Estimates, from a fitted model

For each compound: ML-estimated room-temperature thermal conductivity [W/(cm K)]; ML-estimated bulk modulus B [GPa]
ScMgSb = 0.137, 60
ScPS₄ (scandium thiophosphate) = 0.0330, 27.6
Mg2TeSe6 = 0.0105, 33.6
ScKCs₂F₆ = 0.0113, 34.1
Rb₀.₈₅K₀.₁₅BF₄ = 0.0166, 16.5
KBaAs₂O₇ = 0.0147, 43.6
BeHg4Te5 = 0.0092, 44.6
YIrC = 0.125, 187
PtK₂TeO₆ = 0.0325, 66
Li₂Ge₄S₉ = 0.0279, 28.5
Sb₄Ru₃Ni₃ = 0.156, 152
Si₃As₄ = 0.091, 52
NiEr₆Te₂ = 0.0267, 61
Zr₁₆Si₃Sb₁₀ = 0.071, 117
Pt₃Hf₃Sb₄ = 0.0243, 140
CoNbSb (F4̄3m, No. 216) = 0.110, 157
Bi₁.₆₇As₀.₃₃Se₃ = 0.0063, 41.4
SnGe2Se4 = 0.0083, 25.8
Al6P (R-3m) = 0.338, 80
ScYbO₃ = 0.0431, 177
NiAs3 (Im-3) = 0.161, 109
Ba0.22Sr0.78SnO3 = 0.0318, 167
SnZn₃Li₂Se₈Ge = 0.0191, 36.3
KTb(WO4)2 = 0.0285, 110